glassy GeTeS (atomic ratio Ge:Te:S = 18:40:42)
functional: ML-r2SCAN+rVV10
remark: a learned potential made the glass
formation energy E_f: -0.09 eV/atom

amorphous Zr71Sc29 oxynitride with 24% N
functional: ML-r2SCAN+rVV10
remark: a learned potential made the glass
formation energy E_f: -3.19 eV/atom

glassy SiC5.143N (ρ = 2.851 g/cm³)
functional: ML-r2SCAN+rVV10
remark: a learned potential made the glass
formation energy E_f: 0.27 eV/atom

amorphous Nb54Ti33B13 oxide
functional: ML-r2SCAN+rVV10
remark: a learned potential made the glass
formation energy E_f: -2.93 eV/atom

glassy NbGeAs (atomic ratio Nb:Ge:As = 29:13:58)
functional: ML-r2SCAN+rVV10
remark: a learned potential made the glass
formation energy E_f: -0.26 eV/atom

glassy Zr18.1Nb13.1O68.8
functional: ML-r2SCAN+rVV10
remark: a learned potential made the glass
formation energy E_f: -3.30 eV/atom

glassy Sn18.9Zn8Si7.3Al2.2O63.6
functional: ML-r2SCAN+rVV10
remark: a learned potential made the glass
formation energy E_f: -2.04 eV/atom

amorphous Ga60Sn25In15 oxide
functional: ML-r2SCAN+rVV10
remark: a learned potential made the glass
formation energy E_f: -1.89 eV/atom

glassy GaSiSe (atomic ratio Ga:Si:Se = 23:9:68)
functional: ML-r2SCAN+rVV10
remark: a learned potential made the glass
formation energy E_f: -0.43 eV/atom

glassy SnGeTeS (atomic ratio Sn:Ge:Te:S = 18:11:57:14)
functional: ML-r2SCAN+rVV10
remark: a learned potential made the glass
formation energy E_f: -0.07 eV/atom

glassy FeH (atomic ratio Fe:H = 69:31, ρ = 2.124 g/cm³)
functional: ML-r2SCAN+rVV10
remark: a learned potential made the glass
formation energy E_f: 0.19 eV/atom

glassy GeTeSe (atomic ratio Ge:Te:Se = 3:47:50)
functional: ML-r2SCAN+rVV10
remark: a learned potential made the glass
formation energy E_f: 0.09 eV/atom

glassy Al27.6Si12.1B3.5O29N27.9
functional: ML-r2SCAN+rVV10
remark: a learned potential made the glass
formation energy E_f: -2.12 eV/atom

glassy Ti14.3Al11.9Nb7.8O66
functional: ML-r2SCAN+rVV10
remark: a learned potential made the glass
formation energy E_f: -3.15 eV/atom

glassy Hf29.2Zr5.4Si3.8O30.8N30.8
functional: ML-r2SCAN+rVV10
remark: a learned potential made the glass
formation energy E_f: -2.62 eV/atom

glassy GaGeSe (atomic ratio Ga:Ge:Se = 25:12:63)
functional: ML-r2SCAN+rVV10
remark: a learned potential made the glass
formation energy E_f: -0.44 eV/atom